Estimates, from a fitted model

Columns: ML-estimated E_g [electron-volts]; ML-estimated polycrystalline bulk modulus [GPa]; ML-estimated Young's modulus [GPa]; ML-estimated dielectric constant
LaNaSe3 is 1.8 34 42 16.3
Mn3Sm2I12 is 3.0 16 20 7.7
Mg2Ba2Se2PdO2 is 2.2 63 90 14.6
ReSrH9 is 3.7 26 44 8.5
Er4Ba4GeS12 is 2.7 57 75 14.9
CuScSO is 2.5 110 120 19.8
AsOI is 2.5 18 30 15.0
sodium antimonite (NaSbO2) is 2.8 36 51 9.8
Zn3Rb2Se4 is 3.0 29 40 9.4
CsScSe1.2Te0.8O6 is 4.3 35 51 11.1
Cu7O24P6Tl4 is 2.6 48 67 8.2
KTb9Mg4S18 is 2.8 66 70 13.2
Mg2Ge0.27Si0.73 is 0.75 54 110 20.9
Tl3Pr0.03Sb0.97S3 is 1.8 20 20 36.4
CoSr3N3 is 0.60 66 80 15.4
Cu0.83Ba0.17TiS3 is 0.35 78 90 38.3
CdI0.8Br1.2 is 4.0 20 24 9.5
Ga2Na2GeO6 is 4.5 67 80 7.3
La2FeCrO6 [P21/c] is 1.7 170 210 26.1
CrFe0.9Co0.1Bi2O6 is 2.1 110 130 52
Na11Nd12Fe3S28 [P4/mbm] is 1.6 50 62 15.9
ErCsTe2 is 2.4 30 44 11.0
Pr1.5Sm1.5TeO6Cl3 is 3.5 90 100 13.7
MnAu2Ge2Se6 is 1.5 30 37 11.9
MnS0.4Te1.6 is 0.9 38 60 20.5
Ba0.8Ho2Hg0.2Te4 is 1.2 41 53 16.0
Al0.5In0.5As is 1.6 68 90 12.3
Eu2FeV3O12Hg2 is 1.8 120 110 15.9
Ca3As2 is 1.6 45 61 14.5
La2Co2S2O3 is 1.5 90 120 20.9
BaZr0.6Ge0.4S3 is 2.0 54 68 27.3
InVSr2O6 is 2.6 140 160 20.4